A fitted model's guesses for materials that may not exist (not first-principles results):

According to ML-r2SCAN+U and HSE06, Ac4Be3O9 (P21) has a static ε_r of 22. According to ML-r2SCAN, PdSnGe (Pmn21) has an estimated bandgap of 0.0 eV.